Machine-learning estimates, not calculations

Compound & Theory & Remark & Work of separation [J/m²] \\
\hline
film of Ru(10-11) [P6_3/mmc] on CrB4(001) [Pnnm] & ML-predicted r2SCAN+rVV10 & - & 5.25 \\
film of CaO2H2(0001) [P-3m1] on GdVO4(100) [I4_1/amd] & ML-predicted r2SCAN+rVV10 & - & 0.52 \\
film of Pd(111) [Fm-3m] on Mo3Si(110) [Pm-3n] & ML-predicted r2SCAN+rVV10 & - & 4.6 \\
P63/mmc CuS(0001) on Cmcm SrSn(001) & ML-predicted r2SCAN+rVV10 & - & 1.3 \\
film of W(100) [Pm-3n] on La2O2S(0001) [P-3m1] & ML-predicted r2SCAN+rVV10 & this method failed a lab check: work of separation & 2.02 \\
Fm-3m PbS(111) on F-43m AlAs(111)A & ML-predicted r2SCAN+rVV10 & - & 0.58 \\
film of V3B2(201) [P4/mbm] on Li2Te(110) [Fm-3m] & ML-predicted r2SCAN+rVV10 & this method failed a lab check: work of separation & 1.28 \\
P63/mmc LaSeF(10-10) on P21/c HfO2(10-1) & ML-predicted r2SCAN+rVV10 & - & 0.89 \\
film of SrMg2As2(0001) [P-3m1] on Pd3P2S8(0001) [P-3m1] & ML-predicted r2SCAN+rVV10 & - & 0.23 \\
I4/mcm Co2B(101) on Fm-3m TaC(100) & ML-predicted r2SCAN+rVV10 & - & 3.49 \\
I4/mmm NbGa3(001) on Cmcm HfSi2(010) & ML-predicted r2SCAN+rVV10 & - & 4.22 \\
film of Co2MnSn(111) [Fm-3m] on Nb2AlC(0001) [P6_3/mmc] & ML-predicted r2SCAN+rVV10 & - & 5 \\
film of HoRh(111) [Pm-3m] on MoO2(10-1) [P2_1/c] & ML-predicted r2SCAN+rVV10 & - & 2.4 \\
film of FeCo(110) [Pm-3m] on Pd(111) [Fm-3m] & ML-predicted r2SCAN+rVV10 & - & 4.16 \\
film of FePt(001) [P4/mmm] on Ru(0001) [P6_3/mmc] & ML-predicted r2SCAN+rVV10 & - & 5.11 \\
ZnAl2O4(001)/Ag(111) interface & ML-predicted r2SCAN+rVV10 & this method failed a lab check: a work of adhesion's change between two substrates & 0.72 \\